Neural-network predictions for real and hypothetical materials (not first-principles results)

ML-r2SCAN run on VOs₂Rh₅ (P4̄3n) finished: free-carrier plasma frequency = 5.17 eV
ML-r2SCAN run on TiNi₇Hg₃ (P3̄) finished: free-carrier plasma frequency = 3.22 eV
ML-r2SCAN run on SrNiIrSn2 (P4/nmm) finished: free-carrier plasma frequency = 3.96 eV
ML-r2SCAN run on Te₆Pt₂AsSe₃ (I4/mmm) finished: free-carrier plasma frequency = 4.98 eV
ML-r2SCAN run on CaLaPd₅Sb₂ (P4/mmm) finished: free-carrier plasma frequency = 3.60 eV
ML-r2SCAN run on Mg₆CoRu (Cmmm) finished: free-carrier plasma frequency = 3.22 eV
ML-r2SCAN run on Ti₄C₂N₅ (R3m) finished: free-carrier plasma frequency = 2.76 eV
ML-r2SCAN run on Sc₃Al₃Zn₂Ag₃Hg (I4/m) finished: free-carrier plasma frequency = 3.85 eV
ML-r2SCAN run on KAl₃Ru₄O₁₂ (Pm3̄n) finished: free-carrier plasma frequency = 1.52 eV
ML-r2SCAN run on Ti₄Al₃Rh₂Au₆ (Pmn2₁) finished: free-carrier plasma frequency = 2.25 eV
ML-r2SCAN run on SnRu₂Se₄ (Cmce) finished: free-carrier plasma frequency = 1.64 eV
ML-r2SCAN run on L12 Ni₃Si finished: free-carrier plasma frequency = 1.90 eV